ML estimates for materials that may not exist (not first-principles results)

crystal  symmetry  case  theory  result
Ac2O3  P-3m1  -  ML-DFT-r2SCAN  electron mass (in the ab plane) 0.41 m_e
Cd3HgS4  P-43m  at 300 K  ML-DFT-r2SCAN  median speed (heat carriers) 1.52 km/s